crystal & functional & remark & result \\
\hline
β-Al1.5Ga0.5O3/β-Al0.25In0.25Ga1.5O3 on β-Al1.5Ga0.5O3(010) & an ML model of a dielectric-dependent hybrid + SOC & this method failed a lab check & electron barrier from the first layer into the second -1.67 eV \\
CuBiP2S6 bilayer & ML-r²SCAN+rVV10 & this method failed a lab check & work of separation 0.266 J/m² \\
a-GeAsTeSe (atomic ratio Ge:As:Te:Se = 17:35:30:18) & ML-r²SCAN & a learned potential made the glass & static dielectric constant 16.5 \\
1L-BiOCl supported on Sn (100) & ML-r²SCAN+rVV10 with HSE06 band edges & this method failed a lab check & electron barrier -0.23 eV \\